Compound	Functional	Remark	Formation energy [eV/atom]
LaZrON glass (25.5 at.% La, 14.3 at.% Zr, 47 at.% O and 13.2 at.% N)	ML-r2SCAN+rVV10	a learned potential made the glass	-3.2
hafnium silicon niobium oxide glass (Hf0.7Si0.25Nb0.05O2.025)	ML-r2SCAN+rVV10	a learned potential made the glass	-3.5